Y₅ScIn₄ (space group #123); ML-DFT-r2SCAN; reflectance at a wavelength of 633 nm: 56.0 %
HoCo2B2 (space group P-31m); ML-DFT-r2SCAN (remark: 4f moments left out); volume dependence of the magnetic moment, ∂ln m/∂ln V: 4.63
Ba3SnO (space group Pm-3m); ML-DFT-HSE06; estimated E_g^SOC: 0.01 eV
Sb₂O₂(SeO₄) (space group #18); ML-r2SCAN+rVV10; mean vibrational frequency: 351 cm-1
Ca3Ni6Sn5 (space group Immm); ML-DFT-r2SCAN; reflectance at a wavelength of 650 nm: 53.8 %
CuPdGaHg (space group #99); ML-DFT-r2SCAN; real relative permittivity (n² − k²) at 633 nm: -11.8
CoMnRh₆ (space group #123); ML-DFT-r2SCAN; lowest of the three principal unscreened plasma energies: 5.32 eV
LaRhIrSnP (space group P4/nmm); ML-DFT-r2SCAN; mean sound velocity v_m: 2.88 km s⁻¹
Sr₃Ga₂Ge₄O₁₄(100) surface (space group #5), from the bulk band edges; ML-DFT-HSE06; CBM depth below vacuum: 2.79 eV
PtTiNi₂C (space group #162); ML-DFT-r2SCAN; ħω_p (intraband, unscreened): 2.91 eV
Li₂CeGeSe₄ (space group #8); ML-r2SCAN+rVV10; formation energy per atom including spin-orbit coupling: -1.30 eV per atom
Zr₂GaAl₂ (space group #127); ML-DFT-r2SCAN; highest plasma frequency ω_p in any direction: 3.28 eV
NiRu₃Ga₄ (space group #47); ML-DFT-r2SCAN; volume-normalised absorption cross-section of a small spherical particle in water over 700–1350 nm: 8.10 μm²/μm³
PbZn₆Pd₇F₄₂ (space group #148); ML-DFT-HSE06; estimated spin-orbit-corrected direct band-gap energy: 3.27 eV
Hf₂NiAl₃ (space group #194); ML-DFT-r2SCAN; magnetization: 0.158 T
Sr3La4Sc9Ni16 (space group Cmmm); ML-DFT-r2SCAN; ħω_p (intraband, unscreened): 3.27 eV